crystal & theory & remark & work of separation [J/m²] \\
\hline
P-3m1 Ag2F(10-10) on P63/mmc MnSb(10-11) & ML-r2SCAN+rVV10 & this method failed a lab check & 2.1 \\
PtO2(100) (Pnnm) on top of GeTe(100) (Fm-3m) & ML-r2SCAN+rVV10 & this method failed a lab check & 2.2 \\
P-3m1 SiTe2(01-11) on Pn-3m Cu2O(111) & ML-r2SCAN+rVV10 & this method failed a lab check & 1.0 \\
Pm-3m YMg(100) on I4/mmm K2HgO2(001), fit 2 & ML-r2SCAN+rVV10 & this method failed a lab check & 3.2 \\
Pt(111) (Fm-3m) on top of Cu2WS4(001) (I-42m) & ML-r2SCAN+rVV10 & this method failed a lab check & 1.1 \\
TiSi2(001) (Cmcm) on top of InVO4(010) (Cmcm) & ML-r2SCAN+rVV10 & this method failed a lab check & 1.8 \\
In(101) (I4/mmm) on top of LuRh2(100) (Fd-3m), lattice match 3 & ML-r2SCAN+rVV10 & this method failed a lab check & 2.9 \\
CuRhO2(01-12) (R-3m) on top of SrZrO3(100) (Pm-3m) & ML-r2SCAN+rVV10 & this method failed a lab check & 1.9 \\
RbTmS2(10-14) (R-3m) on top of CaPdF6(01-12) (R-3) & ML-r2SCAN+rVV10 & this method failed a lab check & 1.0 \\
FeNi3(111) (Pm-3m) on top of BaCO3(100) (Pnma) & ML-r2SCAN+rVV10 & this method failed a lab check & 0.8 \\
Ag2ZnSnS4(001) (I-42m) on top of CdP2(100) (Pna2_1) & ML-r2SCAN+rVV10 & this method failed a lab check & 0.7 \\
NbP(001) (I4_1md) on top of VN(100) (Fm-3m) & ML-r2SCAN+rVV10 & this method failed a lab check & 3.2 \\
FeSe2(101) (Pnnm) on top of HfO2(110) (Pca2_1) & ML-r2SCAN+rVV10 & this method failed a lab check & 0.8 \\
Ti3AlC2(0001) (P6_3/mmc) on top of Cu2MgSiSe4(010) (Pmn2_1) & ML-r2SCAN+rVV10 & this method failed a lab check & 2.7 \\
P63/mmc Ti3Al(0001) on Pnma CaZrO3(010) & ML-r2SCAN+rVV10 & this method failed a lab check & 2.3 \\
Mg(0001) (P6_3/mmc) on top of CeO2(111) (Fm-3m) & ML-r2SCAN+rVV10 & this method failed a lab check & 1.7 \\
Pm-3m SrHg(100) on P63/mmc Er(10-11) & ML-r2SCAN+rVV10 & this method failed a lab check & 2.2 \\
Pt2Te3(0001) (R-3m) on top of W(111) (Im-3m) & ML-r2SCAN+rVV10 & this method failed a lab check & 2.2 \\
Fdd2 Y3Ge5(011) on Fm-3m TbAs(100) & ML-r2SCAN+rVV10 & this method failed a lab check & 1.1 \\
IrO2(110) (P4_2/mnm) on top of LaOF(001) (P4/nmm) & ML-r2SCAN+rVV10 & this method failed a lab check & 1.9 \\
IrO2(100) (P4_2/mnm) on top of MoC(100) (Fm-3m) & ML-r2SCAN+rVV10 & this method failed a lab check & 3.1 \\
Y2C(10-14) (R-3m) on top of HfO2(111) (P2_1/c) & ML-r2SCAN+rVV10 & this method failed a lab check & 1.8 \\
AgBr(100) (Fm-3m) on top of La(100) (Fm-3m) & ML-r2SCAN+rVV10 & this method failed a lab check & 2.1 \\
Ti9Se2(010) (Pbam) on top of RbLuS2(10-11) (R-3m) & ML-r2SCAN+rVV10 & this method failed a lab check & 0.9 \\
MgCN2(01-12) (R-3m) on top of YNiSb(110) (F-43m) & ML-r2SCAN+rVV10 & this method failed a lab check & 0.8 \\
TlAgTe(101) (Pnma) on top of Nb3S4(10-10) (P6_3/m) & ML-r2SCAN+rVV10 & this method failed a lab check & 1.1 \\
Hf3Al3C5(0001) (P6_3/mmc) on top of TaIr3(111) (Pm-3m) & ML-r2SCAN+rVV10 & this method failed a lab check & 4.3 \\
P6/mmm YB2(10-11) on R-3m Bi(01-15) & ML-r2SCAN+rVV10 & this method failed a lab check & 1.3 \\
SiGe(110) (F-43m) on top of NiSb(0001) (P6_3/mmc) & ML-r2SCAN+rVV10 & this method failed a lab check & 2.9 \\
Pm-3m TiRe(110) on R-3m B6P(10-11) & ML-r2SCAN+rVV10 & this method failed a lab check & 4.8 \\
R-3m NaErS2(10-14) on Fm-3m BaO(100) & ML-r2SCAN+rVV10 & this method failed a lab check & 1.2 \\
MoP(10-11) (P-6m2) on top of PtGeSe(010) (Pca2_1) & ML-r2SCAN+rVV10 & this method failed a lab check & 2.0 \\